According to ML-HSE, Si on Ga's site in Ag2GaAlO4 (P-3m1) (remark: further charges may be stable) has a (+1/0) CTL above the VBM of 2.39 eV.

At the ML-HSE level, Tm on Cd's site in Cs2Mg10CdSb6P2 (P1) (remark: further charges may be stable; 4f levels left out) shows a (+1/0) CTL above the VBM of 1.46 eV.

At the ML-r2SCAN with HSE06 band edges level, interstitial O in Ba$_2$TiTe$_2$Pt$_3$O$_{16}$ (#4) (remark: further charges may be stable) shows a (+1/0) CTL above the VBM of 1.05 eV.

At the ML-r2SCAN with HSE06 band edges level, the Cd_i defect in CdMoO4·H2O (P-1) (remark: further charges may be stable) shows a (+1/0) CTL above the VBM of 3.90 eV.

At the ML-HSE level, Re incorporated on the S sublattice in InHg$_2$CuS$_4$ (#31) (remark: further charges may be stable) shows a (+1/0) CTL above the VBM of 0.54 eV.

According to ML-r2SCAN+rVV10 with HSE06 band edges, Fe incorporated on the Li sublattice in ErNaLi$_2$Cl$_6$ (#39) (remark: further charges may be stable; 4f levels left out) has a (+1/0) CTL above the VBM of 4.01 eV.

At the ML-r2SCAN with HSE06 band edges level, Cl incorporated on the O sublattice in monoclinic MgBa$_2$Si$_2$O$_7$ (remark: further charges may be stable) shows a (+1/0) CTL above the VBM of 4.95 eV.

According to ML-HSE, Mg incorporated on the Na sublattice in PbNaB$_5$O$_9$ (#14) (remark: further charges may be stable) has a (+1/0) CTL above the VBM of 4.60 eV.

At the ML-DD-RSH-CAM level, Al incorporated on the Mg sublattice in ZnMgSe$_2$ (#26) (remark: further charges may be stable) shows a (+1/0) CTL above the VBM of 3.71 eV.

According to ML-r2SCAN+rVV10 with HSE06 band edges, Pm incorporated on the Cd sublattice in ZnCdSe$_2$ (#8) (remark: further charges may be stable; 4f levels left out) has a (+1/0) CTL above the VBM of 1.82 eV.

At the ML-HSE level, Sb vacancy in Li3Zn9Sb3P4 (R-3) (remark: further charges may be stable) shows a (+1/0) CTL above the VBM of 0.47 eV.

At the ML-r2SCAN+rVV10 with HSE06 band edges level, P on Ga's site in Ga2InP3 (I-4m2) (remark: further charges may be stable) shows a (+1/0) CTL above the VBM of 1.09 eV.

According to ML-HSE, C vacancy in C6H10S (C2/c) (remark: further charges may be stable) has a (+1/0) CTL above the VBM of 0.17 eV.

At the ML-DD-RSH-CAM level, a H interstitial in AgC$_6$F$_5$ (#63) (remark: further charges may be stable) shows a (+1/0) CTL above the VBM of 0.92 eV.

At the ML-DD-RSH-CAM level, Al incorporated on the Y sublattice in Au$_3$Y$_3$Sb$_4$ (#220) (remark: further charges may be stable) shows a (+1/0) CTL above the VBM of 0.02 eV.

According to ML-r2SCAN with HSE06 band edges, Ag on Ga's site in AgGaO2 (R-3m) (remark: further charges may be stable) has a (+1/0) CTL above the VBM of 0.48 eV.

At the ML-HSE level, Te on Ge's site in Ag2CdGeTe4 (I-42m) (remark: further charges may be stable) shows a (+1/0) CTL above the VBM of 0.20 eV.

According to ML-r2SCAN with HSE06 band edges, Sn on In's site in In2TiO5 (Pnma) (remark: further charges may be stable) has a (+1/0) CTL above the VBM of 3.63 eV.

At the ML-r2SCAN+rVV10 with HSE06 band edges level, Bi vacancy in Cs3BiTe3 (Pnma) (remark: further charges may be stable) shows a (+1/0) CTL above the VBM of 0.73 eV.

At the ML-r2SCAN+rVV10 with HSE06 band edges level, a Cr-site vacancy in CrCoLi$_2$S$_4$ (#12) (remark: further charges may be stable) shows a (+1/0) CTL above the VBM of 0.62 eV.

According to ML-HSE, Tm on Sr's site in Ba2Sr6Pb4Se3S9 (Immm) (remark: further charges may be stable; 4f levels left out) has a (+1/0) CTL above the VBM of 2.00 eV.

At the ML-HSE level, Y incorporated on the Sr sublattice in orthorhombic GaScSr$_2$O$_5$ (remark: further charges may be stable) shows a (+1/0) CTL above the VBM of 4.28 eV.

At the ML-r2SCAN+rVV10 with HSE06 band edges level, Si on B's site in B2SeS2 (I-42d) (remark: further charges may be stable) shows a (+1/0) CTL above the VBM of 2.40 eV.

At the ML-r2SCAN with HSE06 band edges level, interstitial Sr in NbCo$_2$Sr$_3$O$_9$ (#5) (remark: further charges may be stable) shows a (+1/0) CTL above the VBM of 1.44 eV.